A fitted model's guesses (not calculations).

## Na6Ca5Al4Cd (Cm)
ML-DFT-LDA results
electronic DOS g(EF): 0.6 per eV per atom

## Mg3MnAl8AgRu2 (P-62m)
ML-r2SCAN meta-GGA results
ε″ (interband, 2 eV): 23

## AuMnBrO6 (P312)
ML-r2SCAN shifted to the HSE06 gap results
n⊥c (λ = 589 nm): 3.4

## Bi4InFe3O12 (P1)
ML-r2SCAN+U results
ΔEf with SOC: -1.4 eV per atom

## Im-3m Cr(110) on Pm-3m Ca3BiN(110)
ML-r2SCAN+rVV10 with HSE06 band edges results
remark: this method failed a lab check
EF − Ev at the interface: -0.1 eV

## Te2H40C19I2N4 (P2_1/c)
ML-r2SCAN+SOC results
r2SCAN Eg w/ SOC: 2.4 eV

## SrPdCu2Ga2 (P-3m1)
ML-r2SCAN meta-GGA results
bandgap calculated with spin–orbit coupling (SOC): 0.0 eV

## Sr2BeSi2O7 (P4_2/mnm)
ML-r2SCAN meta-GGA results
bulk-to-shear modulus ratio: 1.8